Approximate values from a learned model for materials that may not exist (not first-principles results):

ML-r2SCAN meta-GGA run on AgAsO3(001) surface in P212121, from the bulk band edges finished: ionisation energy = 7.1 eV